Rough figures, taken from calculations and perturbed at random

{"formula": "monoclinic HfO2", "case": "substitutional F on the O site with S occupying one O site as its nearest neighbour", "xc": "approximate HSE06", "remark": "F_O–S_O(+5) may not be converged; a level of F_O–S_O may be missing", "+5/+3 charge-state transition energy above the VBM [eV]": 1.49}
{"formula": "baddeleyite (ZrO2)", "case": "Ti on Zr's site next to a vacancy of Zr", "xc": "approximate HSE06", "remark": "the host may rearrange around Ti_Zr–v_Zr(0); the host may rearrange around Ti_Zr–v_Zr(-2); Ti_Zr–v_Zr can rearrange into a lower defect", "transition level above valence band (0/-2) [eV]": 1.83}